{"compound": "single-layer ZrSe3 contacted by Al(100)", "method": "ML-r2SCAN+rVV10", "unrelaxed separation energy per unit area [J m⁻²]": 1.03}
{"compound": "single-layer WSSe (S side down) contacted by Nb2CS2", "method": "ML-r2SCAN+rVV10", "unrelaxed separation energy per unit area [J m⁻²]": 0.34}
{"compound": "single-layer Bi2Se3 contacted by Tl(0001)", "method": "ML-r2SCAN+rVV10", "unrelaxed separation energy per unit area [J m⁻²]": 0.52}
{"compound": "single-layer BiOI contacted by Ti3C2Cl2", "method": "ML-r2SCAN+rVV10", "unrelaxed separation energy per unit area [J m⁻²]": 0.22}
{"compound": "single-layer ZrS2 contacted by TaN(100)", "method": "ML-r2SCAN+rVV10", "unrelaxed separation energy per unit area [J m⁻²]": 2.10}
{"compound": "monolayer ZrSe3 on AuIn2(111)", "method": "ML-r2SCAN+rVV10", "unrelaxed separation energy per unit area [J m⁻²]": 0.88}
{"compound": "single-layer WS2 contacted by MoSi2(110)", "method": "ML-r2SCAN+rVV10", "unrelaxed separation energy per unit area [J m⁻²]": 0.65}
{"compound": "single-layer PbI2 contacted by Fe(110)", "method": "ML-r2SCAN+rVV10", "unrelaxed separation energy per unit area [J m⁻²]": 1.32}
{"compound": "single-layer phosphorene contacted by Hf(0001)", "method": "ML-r2SCAN+rVV10", "unrelaxed separation energy per unit area [J m⁻²]": 5.05}
{"compound": "single-layer MoSSe (S side down) contacted by PdTe2", "method": "ML-r2SCAN+rVV10", "unrelaxed separation energy per unit area [J m⁻²]": 0.29}
{"compound": "monolayer MoSSe (S side down) on Td-WTe2", "method": "ML-r2SCAN+rVV10", "unrelaxed separation energy per unit area [J m⁻²]": 0.28}
{"compound": "single-layer α-In2Se3 (tetrahedral In down) contacted by RuO2(110)", "method": "ML-r2SCAN+rVV10", "unrelaxed separation energy per unit area [J m⁻²]": 0.40}